Machine-learning estimates, not calculations

P$\bar{3}$m1 NiTe$_2$(0001) grown on Pbam Pb$_3$O$_4$(110); ML-r²SCAN+rVV10 (remark: this method failed a lab check: work of separation); work of separation W$_{sep}$ 0.32 J m-2
Fm$\bar{3}$m Cs$_2$SnCl$_6$(110) grown on Fm$\bar{3}$m Cs$_2$PbCl$_6$(110); ML-r²SCAN+rVV10; work of separation W$_{sep}$ 0.33 J m-2
Fd$\bar{3}$m HfMo$_2$(111) grown on P$\bar{3}$1c Ti$_6$O(10$\bar{1}$0); ML-r²SCAN+rVV10; work of separation W$_{sep}$ 5.22 J m-2
Pm$\bar{3}$m LaZn(100) grown on P6$_3$/mmc PtSn(10$\bar{1}$1); ML-r²SCAN+rVV10; work of separation W$_{sep}$ 3.25 J m-2